Compound; Symmetry; Case; Theory; Electron effective mass [electron masses]
AgMg2InS4; I-42m, No. 121; -; ML-DFT (r2SCAN); 0.256
Ca8Ti5Re3O24; P-1; -; ML-r²SCAN+U; 1.22
Mg2O(CN2); P-3m1, No. 164; -; ML-r²SCAN+rVV10; 0.83
Na5Sb6P4; P-1, No. 2; -; ML-r²SCAN+rVV10; 0.50
C10H18N4O3; Cmcm; -; ML-r²SCAN+rVV10; 5.3
KRb2CeY2S6; P1, No. 1; -; ML-r²SCAN+rVV10; 1.18
CsLuCdSe3; Cmcm; -; ML-r²SCAN+rVV10; 0.41
RbNaAgBiF6; Cmcm, No. 63; -; ML-DFT (r2SCAN); 1.43
HfW3(SO4)6; P1, No. 1; -; ML-r²SCAN+U; 11.7
RbTiPS5; C2/m, No. 12; -; ML-r²SCAN+rVV10; 2.37
HoAg2ScS4; P2/m, No. 10; -; ML-DFT (r2SCAN); 1.00
Cs6Sr4Nb6CrO25; I-4m2, No. 119; -; ML-DFT (r2SCAN); 0.99
RbLiWS4; P21/m; -; ML-r²SCAN+rVV10; 1.50
Ca3Sn2Si4O14; C2/c, No. 15; -; ML-DFT (r2SCAN); 2.16
ThOSe; P4/nmm; -; ML-DFT (r2SCAN); 0.43
LuBeScHfO6; P21, No. 4; -; ML-DFT (r2SCAN); 5.8
C16H6O8Ge2; C2/m, No. 12; -; ML-r²SCAN+rVV10; 3.3
In5BiH2Br2Cl4; C2/c; -; ML-r²SCAN+rVV10; 0.60
ZrSnSe4; Cmc21, No. 36; -; ML-r²SCAN+rVV10; 0.57
Ac2IrO6; Pnnm; -; ML-DFT (r2SCAN); 3.9
PaTe4P2S2; P212121, No. 19; -; ML-r²SCAN+rVV10; 3.3
Mo2Re3O2N8H5; Cm, No. 8; carriers: electrons; ML-HSE06 with spin-orbit coupling where it matters, over all directions; 0.60
SbSrF7; P21/c; -; ML-r²SCAN+rVV10; 0.89
Ca3Ti4GePt3O16; P-1, No. 2; -; ML-DFT (r2SCAN); 1.45
NpOF4; I4/m, No. 87; -; ML-r²SCAN+rVV10; 11.4
MgTiF5; C2/c; -; ML-r²SCAN+U; 12.3
K2LiYBr6; I41/amd, No. 141; -; ML-r²SCAN+rVV10; 2.23
SrZnBe2(BO3)2F2; P-3; -; ML-DFT (r2SCAN); 0.57
In2Ni7Mo3O20; R-3; -; ML-r²SCAN+U; 10.0
KBeTlCl4; P21/m; -; ML-r²SCAN+rVV10; 0.95
ZnCdGeSe4; Ama2, No. 40; -; ML-r²SCAN+rVV10; 0.230